Surrogate-model predictions

With surrogate r2SCAN, we obtain for B migration by the vacancy mechanism in Pt (Fm-3m) (fcc, on Pt's site, paired with a vacancy of Pt) a migration barrier of 0.84 eV.
With ML-estimated r2SCAN, we obtain for I atom at an interstitial site in charge state -1 in garnet Y3Al5O12 a migration barrier of 0.98 eV.
Calculations on interstitial Cr, q = +2 in CaF2 (Fm-3m) (fluorite-type) with surrogate r2SCAN yield a migration barrier of 1.89 eV.
Calculations on vacancy-mediated H_Cu (V_Cu partner) in fcc Cu with estimated r2SCAN yield a long-range migration barrier of 0.58 eV.
With surrogate HSE06, we obtain for mobile interstitial N in the 0 charge state in BAs (zinc-blende) a rate-limiting migration barrier of 1.73 eV.
Calculations on the +2 state of Si_int in SnO2 (rutile) with surrogate r2SCAN yield a long-range migration barrier of 1.28 eV.
Calculations on Pt in interstitial configuration in charge state +4 in ZrO2 (tetragonal) with estimated r2SCAN yield a migration barrier of 2.89 eV.
With ML-estimated r2SCAN, we obtain for Ag interstitial with charge +2 in Si (diamond-cubic) a rate-limiting migration barrier of 0.5 eV.
With ML-estimated r2SCAN, we obtain for the Br_O-V_O pair, q = +1 in Al2O3 (R-3c) (corundum) a diffusion barrier of 4.7 eV.
With estimated HSE06, we obtain for Pt atom at an interstitial site in the 0 charge state in InP (F-43m) (zinc-blende) a rate-limiting migration barrier of 0.7 eV.
Calculations on Mo migration by the interstitial mechanism in ZnS (F-43m) (zinc-blende, charge +1) with ML-r2SCAN yield a migration barrier of 1 eV.
With surrogate HSE06, we obtain for interstitially diffusing B [-1] in In0.5Ga0.5As, with In and Ga in alternate (001) planes (the real alloy is mostly random) an energy barrier for diffusion (excluding formation) of 1.03 eV.
With ML-r2SCAN, we obtain for interstitially diffusing Co, q = 0 in zinc-blende GaSb an activation energy for migration of 0.27 eV.
Calculations on Sr_i in the +2 charge state in YF3 (orthorhombic) with surrogate r2SCAN yield a migration barrier of 1.64 eV.
With surrogate r2SCAN, we obtain for the -6 state of substitutional Cu on the Hf sublattice diffusing with a Hf vacancy in monoclinic HfO2 a kinetic barrier to long-range diffusion of 2.23 eV.
Calculations on Cr migration by the interstitial mechanism in GeO2 (P42/mnm) (rutile, charge +2) with ML-predicted r2SCAN yield an activation energy for migration of 0.88 eV.
With ML-r2SCAN, we obtain for P on the O site paired with a O vacancy [+1] in bixbyite Y2O3 a migration barrier of 1.78 eV.
With ML-HSE06, we obtain for interstitially diffusing Ga with charge 0 in C (diamond-cubic) a migration barrier of 3.18 eV.
With ML-r2SCAN, we obtain for interstitial Sr in charge state +2 in bulk hexagonal BN a rate-limiting migration barrier of 0.58 eV.
With ML-HSE06, we obtain for vacancy-assisted Co on Si sites (with V_Si) [+2] in SiC (P63mc) (4H) a migration barrier of 5.06 eV.
With estimated r2SCAN, we obtain for vacancy-assisted C on P sites (with V_P), q = -2 in GaP (zinc-blende) a long-range migration barrier of 2.79 eV.
Calculations on interstitial Mn in the +1 charge state in LiTaO3 (rhombohedral) with estimated r2SCAN yield a kinetic barrier to long-range diffusion of 1.14 eV.
With estimated r2SCAN, we obtain for interstitially diffusing N, q = +3 in SiO2 (P3221) (α-quartz) a kinetic barrier to long-range diffusion of 1.36 eV.
With surrogate HSE06, we obtain for Mn migration by the interstitial mechanism in Si3N4 (P63/m) (β-phase, charge +3) a long-range migration barrier of 0.27 eV.